Task: estimate the ML-r²SCAN+rVV10 with HSE06 band edges result for the CsCuO(110)/TiO$_{2}$(110) (P4$_{2}$/mnm) interface.
Answer: valence offset (film less substrate) 2.53 eV

Q: What does ML-r²SCAN+rVV10 with HSE06 band edges give for the CuCl(110)/GaAs(110) interface?
A: The valence offset (film less substrate) is -0.70 eV.

Task: estimate the ML-r²SCAN+rVV10 with HSE06 band edges result for the BeSe(110)/MgO(100) interface.
Answer: valence offset (film less substrate) -0.07 eV

Q: What does ML-r²SCAN+rVV10 with HSE06 band edges give for P21/c As2Se3(010) on P42/mnm ZnF2(100)?
A: The valence offset (film less substrate) is 4.16 eV.